Neural-network predictions for materials that may not exist (not simulated directly)

ReO3 contact on Ge (001) by ML-r²SCAN with HSE06 band edges (remark: this method failed a lab check) -> n-SBH 0.54 eV
a-Si0.7Nb0.3O2.15/Si interface by ML-r²SCAN with hybrid band edges (remark: a learned potential made the glass; this method failed a lab check) -> conduction band offset (CBO, Si0.7Nb0.3O2.15 relative to Si) 1.17 eV